Surrogate-model predictions

SiC (F-43m), interstitial I diffusion, 3C, charge -1 / ML-estimated HSE06 / migration barrier: 1.46 eV
ZrO2 (P21/c), Te(O) diffusing via V(O) in charge state 0, monoclinic / ML-predicted r2SCAN / migration barrier: 3.02 eV
MoS2, interstitially diffusing Lu carrying total charge +1, bulk 2H / ML-r2SCAN / migration barrier: 1.56 eV
BAs (F-43m), vacancy-assisted Ti on B sites (with V_B) [-2], zinc-blende / ML-estimated HSE06 / activation energy for migration: 3.79 eV
ZnSe (F-43m), +3 state of the Br interstitial, zinc-blende / surrogate r2SCAN / hopping barrier for long-range diffusion: 1.01 eV
orthorhombic Si2N2O, +3 state of interstitial Lu / ML-HSE06 / energy barrier for diffusion (excluding formation): 1.42 eV